* sodium beryllium tungsten nitride (Na2Be3W2N6) (C2/m): ML-r2SCAN effective mass of a hole (m*_h) 1.2 mₑ
* lanthanum rhodium phosphide (LaRh2P) (Cmcm), (131) slab: an ML model of the study of adsorption in HSE06 (starting from r2SCAN+rVV10's structures) ΔE_ads(CO) at the HSE06 level -2.1 eV
* RhPd2Bi intermetallic (Pmma): ML-r2SCAN+rVV10 enthalpy of formation -0.1 eV atom⁻¹
* tungsten iridium carbide (W5IrC4) (P-6m2), C vacancy migration, path: the easiest: ML-r2SCAN on a learned potential's paths migration barrier E_m 3.8 eV
* HfScC2 (R-3m): ML-HSE06 estimated energy gap 0.0 eV
* RbAlP2Se6S (C2): ML-r2SCAN+rVV10 effective mass of a hole (m*_h) 1.5 mₑ
* GeMoRh4W (C2/m): ML-r2SCAN estimated energy gap 0.0 eV
* tantalum vanadium selenide (Ta2VSe6) (C2/m): ML-r2SCAN+rVV10 intraband plasma frequency 1.3 eV